Surrogate-model predictions

We ran estimated DFT-HSE06 on the Lu–La complex (Lu_Hf–La_Hf) in o-hafnium(IV) oxide (Pca2_1) and found that its pair binding energy (energy cost of separating the pair) for La_Hf (q = +1) + Lu_Hf (q = +1) → (La_Hf-Lu_Hf) (q = +2) is 0.77 eV.
We ran ML-predicted DFT-HSE06 on the Cu–Si complex (Cu_i–Si_Al) in theta-aluminum(III) oxide and found that its pair binding energy (energy cost of separating the pair) for Fermi energy at the conduction band edge is 0.91 eV.
When Re on In's site next to S on O's site in bixbyite In2O3 (Ia-3) is calculated with ML-predicted DFT-HSE06, the pair binding energy (energy cost of separating the pair) for Re_In (q = +3) + S_O (q = 0) → (Re_In-S_O) (q = +3) is 0.03 eV.
When the O–Hf complex (O_P–Hf_Ga) in GaP (gallium monophosphide) is calculated with surrogate DFT-HSE06, the pair binding energy (energy cost of separating the pair) for neutral pair from neutral constituents is 2.04 eV.
We ran surrogate DFT-HSE06 on the N–Cu complex (N_O–Cu_Sc) in cubic scandium sesquioxide and found that its pair binding energy (energy cost of separating the pair) for Cu_Sc (q = 0) + N_O (q = +4) → (Cu_Sc-N_O) (q = +4) is 1.85 eV.
We ran surrogate DFT-HSE06 on the Cr–Te complex (Cr_i–Te_C) in 3C-carborundum (F-43m) and found that its pair binding energy (energy cost of separating the pair) for Te_C (q = +2) + Cr_i (q = +2) → (Te_C-Cr_i) (q = +4) is -1.47 eV.
We ran estimated DFT-HSE06 on the Zr–Mg complex (Zr_Si–Mg_Si) in β-trisilicon tetranitride (P6_3/m) and found that its pair binding energy (energy cost of separating the pair) for Mg_Si (q = -1) + Zr_Si (q = 0) → (Mg_Si-Zr_Si) (q = -1) is 0.17 eV.
We ran ML-predicted DFT-HSE06 on the Na–Hf complex (Na_i–Hf_Ga) in GaN (gallium mononitride) and found that its pair binding energy (energy cost of separating the pair) for Fermi energy at the valence band edge is -0.38 eV.
We ran ML-predicted DFT-HSE06 on Br on O's site next to Ta on Ga's site in beta-Ga2O3 (C2/m) and found that its pair binding energy (energy cost of separating the pair) for Br_O (q = +1) + Ta_Ga (q = +2) → (Br_O-Ta_Ga) (q = +3) is -1.06 eV.
We ran ML-DFT-HSE06 on the H–Si complex (H_i–Si_W) in 2H-tungsten(IV) selenide (P6_3/mmc) and found that its pair binding energy (energy cost of separating the pair) for Fermi energy at the valence band edge is 0.37 eV.
We ran estimated DFT-HSE06 on the Cl–Cl complex (Cl_O–Cl_N) in sinoite (disilicon dinitride oxide) and found that its pair binding energy (energy cost of separating the pair) for Fermi energy at mid-gap is -0.06 eV.
We ran ML-DFT-HSE06 on the Y–Cl complex (Y_Sr–Cl_O) in tetragonal strontium titanium trioxide and found that its pair binding energy (energy cost of separating the pair) for Cl_O (q = +1) + Y_Sr (q = +1) → (Cl_O-Y_Sr) (q = +2) is -0.13 eV.
When the C–Sn complex (C_i–Sn_La) in rhombohedral lanthanum aluminium oxide (R-3c) is calculated with ML-predicted DFT-HSE06, the pair binding energy (energy cost of separating the pair) for Sn_La (q = +1) + C_i (q = +4) → (Sn_La-C_i) (q = +5) is 0.38 eV.
When the F–P complex (F_i–P_Ga) in GaAs (gallium monoarsenide) is calculated with ML-predicted DFT-HSE06, the pair binding energy (energy cost of separating the pair) for Fermi energy at the valence band edge is 0.43 eV.
When the Se–O complex (Se_N–O_N) in AlN (aluminium nitride) is calculated with ML-predicted DFT-HSE06, the pair binding energy (energy cost of separating the pair) for O_N (q = +1) + Se_N (q = +1) → (O_N-Se_N) (q = +2) is -0.43 eV.
When the Cl–Pt complex (Cl_i–Pt_Si) in Si (elemental silicon) is calculated with ML-predicted DFT-HSE06, the pair binding energy (energy cost of separating the pair) for neutral pair from neutral constituents is 1.46 eV.